Surrogate-model predictions (not calculations):

| compound | space group | functional | plasma frequency [eV] |
|---|---|---|---|
| Co2PtAuAl2 | P-6m2 | ML-DFT-r2SCAN | 4.31 |
| HfPd5Cu2 | I4/mmm | ML-DFT-r2SCAN | 3.58 |
| TaNi4Sb2AuSe7 | P21/m | ML-r²SCAN+rVV10 | 1.75 |
| MgCrFe12Co24 | Pm-3m | ML-DFT-r2SCAN | 5.03 |